| compound | space group | functional | formation energy [eV/atom] |
|---|---|---|---|
| NbRhTe5 | Cmcm | ML-r2SCAN meta-GGA | -0.44 |